Estimates for ideal, clean interfaces

ML-estimated r2SCAN+rVV10 gives a NiSi$_3$P$_4$ (100) [I$\bar{4}$2m]/thallium chloride (100) [Pm$\bar{3}$m] stack a work of interfacial separation of 0.27 J m⁻².